Estimates, from a fitted model

For each compound: ML-estimated polycrystalline bulk modulus [gigapascals]; ML-estimated formation enthalpy [eV/atom]; ML-estimated Debye temperature Θ_D [K]; ML-estimated highest optical phonon frequency [meV]; ML-estimated average atomic volume [Å³]
Co4Cr2Te7 52 -0.25 219 33.1 20.6
CaO3Rb4 32.2 -1.7 212 41.8 23.4
H8I2O8P3 (P4bm, tetragonal) 13.8 -1.2 223 375 14.09
NbNiSe2 79 -0.75 254 36.9 17.78
Si4Ti15 (I-43d, cubic) 127 -0.46 469 45.1 16.25
SrSe0.94S0.06 47.5 -2.3 263 21.3 30.1
F15Rb3Sb2Sr 22.9 -2.9 218 79.5 16.85
AgIn3S5 64 -0.65 225 42.9 22.6
Ti2AlC0.53N0.47 155 -1.0 734 81.3 13.42
Zr6Ag7Cl31 17.6 -1.6 149 41.7 26.0
F5LiS 9.0 -2.1 213 96.5 13.74
I-43m In8Ca5 41.0 -0.49 229 23.4 27.8
cerium(IV) germanate (CeGeO4) 171 -2.8 438 94.3 12.67
Cd2NiS3 65 -0.62 238 41.8 20.8
IrK2O3 58 -1.4 271 77.6 16.15
CsTi0.1W1.9O6 86 -2.3 296 126 15.69
O4PdY 176 -2.0 470 85.3 11.83
AgCr(SeBr4)2 14.4 -0.50 133 37.5 29.8
Zr4C3 180 -1.0 543 76.8 14.56
Mn2W3C0.38N0.62 283 -0.10 358 80.3 12.55
Ba2Sb 28.0 -1.0 160 15.3 41.9
F12GaK3Mg2Tl2 45.8 -3.0 292 68.0 15.33
Rb0.1Cu2.9N0.98O0.05 100 0.16 291 80.1 14.14
PdSi2 139 -0.33 353 44.7 15.36